Machine-learning estimates, not calculations

NaI(100) on CrSi2(10-10) by ML-estimated r2SCAN+rVV10 → work of separation 0.67 J/m²
monoclinic MoO2(010) on TbMg(110) by ML-estimated r2SCAN+rVV10 → work of separation 3.36 J/m²
Sr3P2O8(0001) on rhombohedral Al2O3(01-12) by ML-estimated r2SCAN+rVV10 → work of separation 1.26 J/m²
hexagonal ZnS(10-10) [4H polytype] on ThS2(001) by ML-estimated r2SCAN+rVV10 → work of separation 0.7 J/m²
Cs(110) on Fe(110) by ML-estimated r2SCAN+rVV10 → work of separation 0.94 J/m²
Cu3Al(100) on Pt2Te3(0001) by ML-estimated r2SCAN+rVV10 → work of separation 1.13 J/m²
Rh(001)/Pd2Si(11−21) by ML-estimated r2SCAN+rVV10 (remark: this method has passed no lab check, and failed one on pairs that react) → work of separation 4.01 J/m²
Pm-3m TiRe(100) on Cmcm CaAg(001) by ML-estimated r2SCAN+rVV10 → work of separation 2.71 J/m²